All results below come from a machine-learned surrogate that estimates what the named method would give; none is a calculation or measurement. Some random noise has been added.

For interstitial O adjacent to a C-on-O substitution in C-type yttrium oxide, ML-predicted HSE06 hybrid DFT gives the binding energy (positive if they attract) (between neutral defects) as 3.5 eV.
Result for the Pt interstitial at the boundary between silicon (001) and a film of a-Hf₀.₅Zr₀.₅O₁.₄₅N₀.₃₆ (remark: an idealized interface; a learned potential made the glass), ML-predicted r2SCAN meta-GGA level, best-site segregation energy: -0.96 eV.
Our ML-predicted r2SCAN+rVV10 estimate of the work of separation for a film of copper (111) on nickel monosilicide (011) with 1/3 ML of Cl at the interface (remark: this method has passed no lab check, and failed one on pairs that react) is 0.48 J m-2.
ML-predicted HSE06 hybrid DFT puts the Eb for neutral pair from neutral constituents (positive if bound) for the Sb_La–H_i complex in A-La2O3 at about 1.6 eV.
